At the ML-r²SCAN level, the scandium tin oxide Sc$_4$SnO (space group P-31m, #162) shows a cohesive energy of the solid of 5.0 eV atom⁻¹.

According to ML-r²SCAN, Yb$_4$SiP$_3$Rh$_4$ (space group Pnma, #62) has a bulk modulus of 126 GPa.